{"formula": "(Al₂O₃)₀.₃₇(SiO₂)₀.₃₂₉(SrO)₀.₃₀₁ glass", "xc": "ML-r2SCAN", "remark": "a learned potential made the glass", "static relative permittivity": 8.0}
{"formula": "LaPd on amorphous Al2O3 with 2 O/nm² between them", "xc": "ML-r2SCAN", "remark": "a learned potential made the glass; this method failed a lab check", "gate electrode EWF [eV]": 3.35}
{"formula": "Co₅Zr₄Ni", "sg": "#123", "xc": "ML-r2SCAN", "G [GPa]": 67}
{"formula": "C12H8FeN2", "sg": "P21/m", "xc": "ML-r2SCAN+rVV10", "effective mass (holes) [m₀]": 14.7}
{"formula": "Y₄InN₃", "sg": "#194", "xc": "ML-r2SCAN", "formation enthalpy [eV per atom]": -1.62}
{"formula": "SnHfGeO₆", "sg": "#33", "xc": "ML-r2SCAN+U and HSE06", "electronic dielectric constant": 4.00}
{"formula": "In₂BrClF₄", "sg": "#150", "xc": "ML-HSE06", "predicted electronic band gap [eV]": 3.25}
{"formula": "MoO₃ homobilayer", "xc": "ML-r2SCAN+rVV10", "remark": "this method failed a lab check", "reversible work of separation per unit interface area [J/m2]": 0.381}